## Be0.7Ti0.3O1.3 on 1L MoTe2
ML-r²SCAN with hybrid band edges results
remark: a learned potential made the glass; this method failed a lab check
conduction-edge offset (insulator minus the semiconductor): 1.10 eV

## Y0.6Ga0.4O1.5 on 1L MoTe2
ML-r²SCAN with hybrid band edges results
remark: a learned potential made the glass; this method failed a lab check
conduction-edge offset (insulator minus the semiconductor): 1.85 eV